Machine-learning estimates, not calculations

sapphire (Al2O3), P replacing an O atom next to a vacancy on the Al site
functional: ML-HSE06
remark: shallow levels aren't counted
thermodynamic charge transition level (0/-1) from the valence band: 3.18 eV

GaN, I(i) carrying total charge -1, wurtzite
functional: surrogate r2SCAN
energy barrier for diffusion (excluding formation): 1.35 eV

4H-SiC (P63mc), In_Si-F_i pair
functional: ML-estimated HSE06
remark: shallow levels aren't counted
ε(0/-2) above the valence band maximum: 1.39 eV

wurtzite AlN (P63mc), Cl atom at an interstitial site beside substitutional Ti on the Al sublattice
functional: estimated HSE06
remark: shallow levels aren't counted
(-1/-2) level measured from the valence band maximum: 5.34 eV

monoclinic HfO2, Ni on interstitial sites [+3]
functional: ML-estimated r2SCAN
migration energy: 3.58 eV

Si (Fd-3m), Nb_Si–V_Si pair, q = -1, diamond-cubic
functional: ML-estimated r2SCAN
migration barrier: 1.97 eV

rhombohedral perovskite LaAlO3, Ge_Al-Nb_Al complex
functional: ML-HSE06
pair binding energy for a Fermi level at mid-gap: -0.17 eV

β-Ga2O3, Be_Ga-Mo_Ga pair
functional: ML-HSE06
binding energy (positive if they attract) (Be_Ga(-1) + Mo_Ga(0) → Be_Ga–Mo_Ga(-1)): 0.09 eV

alpha-quartz GeO2 (P3121), sulfur on the oxygen site beside a La_Ge substitution
functional: ML-HSE06
association energy for La_Ge(-1) + S_O(0) → La_Ge–S_O(-1): 0.36 eV

monoclinic zirconium dioxide, migration of the vanadium interstitial, neutral
functional: ML-estimated DFT-r2SCAN
migration barrier: 2.57 eV

tetragonal SnO, missing Sn atom beside Be in place of one Sn atom
functional: ML-HSE06
binding energy (positive if they attract) (Fermi level at the conduction band's bottom): 0.31 eV

zincite (ZnO), substitutional As on the O sublattice paired with a V_Zn vacancy
functional: ML-estimated HSE06
remark: shallow levels aren't counted
transition level above valence band (+3/+1): 1.05 eV

Y2O3 (Ia-3), mobile interstitial Mn carrying total charge +1, bixbyite
functional: estimated HSE06
activation energy for migration: 0.97 eV

crystalline InGaZnO4, with Ga and Zn ordered in rows, nearest-neighbor pair of a Li atom occupying a Zn site and Cd replacing a Ga atom
functional: ML-predicted HSE06
binding energy (Fermi level at the valence band's top): 0.28 eV

zinc-blende InP, nearest-neighbour configuration of Cl at a site normally held by P and one Ta atom in place of a host In atom
functional: surrogate HSE06
remark: shallow levels aren't counted
energy of the +3/+2 transition above the valence band top: 0.09 eV

α-quartz SiO2 (P3221), S occupying one O site with substitutional Re on the Si site as its nearest neighbour
functional: ML-estimated HSE06
remark: shallow levels aren't counted
ε(+2/+1) measured down from the conduction band edge: 5.92 eV

zinc-blende CdTe, nearest-neighbour configuration of Zn at a site normally held by Cd and the Na-on-Cd substitution
functional: estimated HSE06
binding energy (positive if they attract) (Na_Cd(-1) + Zn_Cd(0) → Na_Cd–Zn_Cd(-1)): 0.05 eV

β-Si3N4, one Ga atom in place of a host Si atom as a nearest neighbour of substitutional Ga on the Si site
functional: ML-HSE06
charge-conserving binding energy for Ga_Si(-1) + Ga_Si(-1) → Ga_Si–Ga_Si(-2): -0.73 eV

bixbyite In2O3, complex of Ga replacing an O atom and W substituting for In
functional: estimated HSE06
binding energy of the pair in charge state +2: 2.28 eV